Surrogate-model predictions

surrogate r2SCAN+rVV10 run on platinum(110) [Fm-3m]/bismuth ferrite (11-20) [R3c] (remark: this method failed a lab check: work of separation) finished: work per unit area to separate the interface into two free surfaces = 2.04 J/m²
surrogate r2SCAN+rVV10 run on sodium selenide (111) [Fm-3m]/Li2CeP2(0001) [P-3m1] finished: work per unit area to separate the interface into two free surfaces = 0.42 J/m²
surrogate r2SCAN+rVV10 run on P63/mmc Zr2InN(0001) on P63/mmc SrCuAs(10-10) (remark: this method failed a lab check: work of separation) finished: work per unit area to separate the interface into two free surfaces = 2 J/m²
surrogate r2SCAN+rVV10 run on I41/amd MoB(001) on Pm-3n Cr3Si(100) finished: work per unit area to separate the interface into two free surfaces = 5.41 J/m²
surrogate r2SCAN+rVV10 run on titanium aluminide (101) [P4/mmm]/silver gallium sulfide (110) [I-42d] (remark: this method failed a lab check: work of separation) finished: work per unit area to separate the interface into two free surfaces = 2.07 J/m²
surrogate r2SCAN+rVV10 run on film of aluminum(001) on magnesium oxide (110) (remark: this method failed a lab check: a work of adhesion's change between two substrates) finished: reversible work per unit area to separate the interface into two free surfaces = 1.68 J/m²
surrogate r2SCAN+rVV10 run on copper(110) [Fm-3m]/rubidium iodide (110) [Fm-3m] (remark: this method failed a lab check: work of separation) finished: work per unit area to separate the interface into two free surfaces = 0.48 J/m²
surrogate r2SCAN+rVV10 run on molybdenum digermanide (001) [Pnma]/iridium oxide (100) [P42/mnm] finished: work per unit area to separate the interface into two free surfaces = 3.24 J/m²
surrogate r2SCAN+rVV10 run on lanthanum tristannide (110) [Pm-3m]/Ca3GeO(121) [Imma] (remark: this method failed a lab check: work of separation) finished: work per unit area to separate the interface into two free surfaces = 1.38 J/m²
surrogate r2SCAN+rVV10 run on SrZnF4(001) [I41/a]/rubidium iodide (100) [Fm-3m] finished: work per unit area to separate the interface into two free surfaces = 0.47 J/m²
surrogate r2SCAN+rVV10 run on ruthenium(10-10) [P63/mmc]/thulium oxysulfide (0001) [P-3m1] (remark: this method failed a lab check: work of separation) finished: work per unit area to separate the interface into two free surfaces = 1.9 J/m²
surrogate r2SCAN+rVV10 run on FeAl6(111) [Cmcm]/Mo5Ge3(110) [I4/mcm] finished: work per unit area to separate the interface into two free surfaces = 3.3 J/m²
surrogate r2SCAN+rVV10 run on niobium gallium carbide (0001) [P63/mmc]/Ti2AlN(0001) [P63/mmc] finished: work per unit area to separate the interface into two free surfaces = 5.96 J/m²
surrogate r2SCAN+rVV10 run on film of aluminum(001) on beryllium oxide (10−10) (remark: this method failed a lab check: a work of adhesion's change between two substrates) finished: reversible work per unit area to separate the interface into two free surfaces = 0.41 J/m²
surrogate r2SCAN+rVV10 run on Nb6C5(11-1) [C2/m]/Pt3Ge(211) [I4/mcm] finished: work per unit area to separate the interface into two free surfaces = 4.02 J/m²
surrogate r2SCAN+rVV10 run on calcium stannate (10-14) [R-3]/YNiBi(110) [F-43m] finished: work per unit area to separate the interface into two free surfaces = 1.38 J/m²
surrogate r2SCAN+rVV10 run on CuBSe2(101) [I-42d]/RbTbSe2(10-14) [R-3m] finished: work per unit area to separate the interface into two free surfaces = 0.65 J/m²
surrogate r2SCAN+rVV10 run on scandium arsenide (100) [Fm-3m]/Sr2ZnN2(110) [I4/mmm] (remark: this method failed a lab check: work of separation) finished: work per unit area to separate the interface into two free surfaces = 1.05 J/m²
surrogate r2SCAN+rVV10 run on lanthanum(0001) [P63/mmc]/titanium diantimonide (112) [I4/mcm] finished: work per unit area to separate the interface into two free surfaces = 2.33 J/m²
surrogate r2SCAN+rVV10 run on zirconium monosilicide (010) [Cmcm]/ZrMo2(100) [Fd-3m] finished: work per unit area to separate the interface into two free surfaces = 4.23 J/m²
surrogate r2SCAN+rVV10 run on Ti3B4(001) [Immm]/cesium oxide (0001) [R-3m] (remark: this method failed a lab check: work of separation) finished: work per unit area to separate the interface into two free surfaces = 0.31 J/m²
surrogate r2SCAN+rVV10 run on yttrium tetraboride (100) [P4/mbm]/gold(100) [Fm-3m] finished: work per unit area to separate the interface into two free surfaces = 2.77 J/m²
surrogate r2SCAN+rVV10 run on NbIr3(110) [Pm-3m]/indium(101) [I4/mmm] finished: work per unit area to separate the interface into two free surfaces = 3.62 J/m²
surrogate r2SCAN+rVV10 run on P6/mmm YB2(10-11) on P6322 Ni3N(0001) finished: work per unit area to separate the interface into two free surfaces = 3.79 J/m²
surrogate r2SCAN+rVV10 run on Fm-3m Ag(111) on Fd-3m MgCu2(110) finished: work per unit area to separate the interface into two free surfaces = 2.29 J/m²
surrogate r2SCAN+rVV10 run on P4/mbm YB4(001) on Fm-3m NaI(100) (remark: this method failed a lab check: work of separation) finished: work per unit area to separate the interface into two free surfaces = 0.89 J/m²
surrogate r2SCAN+rVV10 run on osmium diphosphide (101) [Pnnm]/lanthanum fluoride selenide (10-10) [P63/mmc] finished: work per unit area to separate the interface into two free surfaces = 0.64 J/m²
surrogate r2SCAN+rVV10 run on Co(0001) on RhSi(110) (FeSi structure) (remark: this method has passed no lab check, and failed one on pairs that react) finished: reversible work per unit area to separate the interface into two free surfaces = 3.38 J/m²
surrogate r2SCAN+rVV10 run on molybdenum dioxide (101) [P42/mnm]/copper indium telluride (110) [I-42d] (remark: this method failed a lab check: work of separation) finished: work per unit area to separate the interface into two free surfaces = 0.88 J/m²
surrogate r2SCAN+rVV10 run on platinum manganese (001) [P4/mmm]/AlInAs2(001) [P-4m2] [zincblende (100)] (remark: this method failed a lab check: work of separation) finished: work per unit area to separate the interface into two free surfaces = 2.01 J/m²
surrogate r2SCAN+rVV10 run on rubidium hexachloroplumbate (110) [Fm-3m]/magnesium tungstate (110) [P2/c] finished: work per unit area to separate the interface into two free surfaces = 0.36 J/m²
surrogate r2SCAN+rVV10 run on diyttrium carbide (0001) [R-3m]/bismuth telluride (0001) [R-3m] (remark: this method failed a lab check: work of separation) finished: work per unit area to separate the interface into two free surfaces = 1.96 J/m²